Estimated by a model fitted to DFT

According to ML-estimated hybrid DFT (HSE06), a defect pair of substitutional vanadium and a Li interstitial defect in diamond-cubic germanium has a binding energy (positive if they attract) (Fermi level at the conduction band's bottom) of 0.59 eV.
According to surrogate HSE06, one P atom in place of a host Si atom with an interstitial Co atom as its nearest neighbour in HfSiO4 (I41/amd) has a binding energy (positive if they attract) (P_Si(-3) + Co_i(-1) → P_Si–Co_i(-4)) of 1.64 eV.
At the ML-estimated HSE06 level, the Bi_C-Te_C pair in C (Fd-3m) (remark: shallow levels aren't counted) shows a ε(0/-1) − E_V of 4.36 eV.
According to ML-estimated HSE06, a C_La substitution beside C at a La site in hexagonal La2O3 has a binding energy of the pair in charge state -4 of 2.57 eV.
At the estimated HSE06 level, iron substituting for zinc paired with gallium in place of one zinc atom in wurtzite ZnO shows a binding energy in the neutral charge state of 0.02 eV.
According to ML-predicted HSE06, H on Si's site next to Se on Si's site in 4H-SiC has a binding energy (positive if they attract) (H_Si(-2) + Se_Si(0) → H_Si–Se_Si(-2)) of 1.64 eV.
According to surrogate HSE06, a complex of Sb on the La site and interstitial Cl in rhombohedral LaAlO3 has an energy lowering upon pairing, Sb_La(+2) + Cl_i(+1) → Sb_La–Cl_i(+3) of 0.23 eV.
According to estimated HSE06, a complex of one La atom in place of a host Si atom and one Be atom in place of a host Si atom at nearest-neighbour separation in zircon-type ZrSiO4 has a defect-pair binding energy for Be_Si(0) + La_Si(+1) → Be_Si–La_Si(+1) of 2.13 eV.